Estimated by a model fitted to DFT

Calculations on the RuAl (110)/Li2CO3 (001) interface with ML-estimated r²SCAN+rVV10 (remark: this method failed a lab check: a work of adhesion's change between two substrates) yield an interface separation energy of 0.39 J m-2. Calculations on the cubic PdCu3 (100)/orthorhombic Cu3Al (001) interface with ML-estimated r²SCAN+rVV10 yield a work of separation per unit area of 3.47 J m-2. Calculations on the orthorhombic Ru4Si3 (001)/orthorhombic In4Se3 (100) interface with ML-estimated r²SCAN+rVV10 (remark: this method failed a lab check: work of separation) yield a work of separation per unit area of 1.82 J m-2. Calculations on the tetragonal TeO2 (110)/rhombohedral SrCN2 (11-20) interface with ML-estimated r²SCAN+rVV10 yield a work of separation per unit area of 0.97 J m-2. With ML-estimated r²SCAN+rVV10, we obtain for the tetragonal In (001)/orthorhombic GdGaO3 (100) interface (remark: this method failed a lab check: work of separation) a work of separation per unit area of 0.58 J m-2. With ML-estimated r²SCAN+rVV10, we obtain for P-3m1 Ti2O(0001) on I222 Ag2BaSnSe4(001) (remark: this method failed a lab check: work of separation) a work of separation per unit area of 2.62 J m-2. With ML-estimated r²SCAN+rVV10, we obtain for the cubic NdCd (111)/orthorhombic VB (010) interface a work of separation per unit area of 3.24 J m-2. With ML-estimated r²SCAN+rVV10, we obtain for Pm-3m FeRh(100) on I4/m Ta4N5(001) a work of separation per unit area of 3.6 J m-2. With ML-estimated r²SCAN+rVV10, we obtain for the cubic Rh (111)/trigonal Sb2Te (0001) interface a work of separation per unit area of 2 J m-2. With ML-estimated r²SCAN+rVV10, we obtain for the orthorhombic GeSe (100)/orthorhombic Sb2S3 (100) interface a work of separation per unit area of 0.27 J m-2. Calculations on the cubic YMg (100)/orthorhombic Co2Si (001) interface with ML-estimated r²SCAN+rVV10 yield a work of separation per unit area of 3.82 J m-2. Calculations on Ga(010) on Ti-ended Ti2AlN(0001) (211 MAX structure) with ML-estimated r²SCAN+rVV10 (remark: this method has passed no lab check, and failed one on pairs that react) yield an interface separation energy of 3.87 J m-2. With ML-estimated r²SCAN+rVV10, we obtain for the orthorhombic Cu2GeTe3 (121)/cubic K2Se (111) interface (remark: this method failed a lab check: work of separation) a work of separation per unit area of 0.47 J m-2. With ML-estimated r²SCAN+rVV10, we obtain for the Al (111)/N-terminated tungsten carbide-structured TaN (10−12) interface (remark: this method has passed no lab check, and failed one on pairs that react) an interface separation energy of 2.53 J m-2. With ML-estimated r²SCAN+rVV10, we obtain for the Mg (0001)/ScPO4 (100) interface (remark: this method failed a lab check: a work of adhesion's change between two substrates) an interface separation energy of 0.63 J m-2. With ML-estimated r²SCAN+rVV10, we obtain for the monoclinic Ni3Sn4 (001)/tetragonal TaMoN (001) interface a work of separation per unit area of 1.7 J m-2.